At the ML-r²SCAN with HSE06 band edges level, a Ga vacancy (V_Ga) in gallium(III) sulfide (Ga2S3) (R-3c) (remark: further charges may be stable) shows an acceptor ionization energy (1-/0) of 0.67 eV.